Estimated by a model fitted to DFT

- BaSnO<sub>3</sub> (110) grown on RbI (110): ML-predicted r²SCAN+rVV10 work of separation (WoS) 0.6 J/m^2
- Fm-3m LuS(100) on Fm-3m TaC(100): ML-predicted r²SCAN+rVV10 work of separation (WoS) 1.4 J/m^2
- Ir<sub>2</sub>P (110) grown on ScF<sub>3</sub> (110): ML-predicted r²SCAN+rVV10 (remark: this method failed a lab check: work of separation) work of separation (WoS) 0.6 J/m^2
- Hf<sub>3</sub>Ge<sub>2</sub> (110) grown on YZn (110): ML-predicted r²SCAN+rVV10 work of separation (WoS) 3.4 J/m^2
- Ta<sub>2</sub>N (0001) grown on Yb (100): ML-predicted r²SCAN+rVV10 work of separation (WoS) 2.8 J/m^2
- TaP (101) grown on LaYO<sub>3</sub> (100): ML-predicted r²SCAN+rVV10 (remark: this method failed a lab check: work of separation) work of separation (WoS) 2.1 J/m^2
- AcH<sub>2</sub> (110) grown on Ta (110): ML-predicted r²SCAN+rVV10 work of separation (WoS) 1.7 J/m^2
- P63/mmc Hf2S(0001) on Pm-3m HfIr3(100): ML-predicted r²SCAN+rVV10 work of separation (WoS) 6.7 J/m^2
- Li(110) on N-ended Ti3AlN(111) (antiperovskite structure): ML-predicted r²SCAN+rVV10 (remark: this method has passed no lab check, and failed one on pairs that react) interfacial cleavage energy 2.1 J/m^2
- orthorhombic CaSnO<sub>3</sub> (100) grown on cubic PbTiO<sub>3</sub> (110): ML-predicted r²SCAN+rVV10 work of separation (WoS) 2.8 J/m^2
- Fm-3m Ag(111) on Pnma ThS2(011): ML-predicted r²SCAN+rVV10 (remark: this method failed a lab check: work of separation) work of separation (WoS) 0.9 J/m^2
- Cmcm V2B3(010) on F-43m SiC(100): ML-predicted r²SCAN+rVV10 (remark: this method failed a lab check: work of separation) work of separation (WoS) 5.8 J/m^2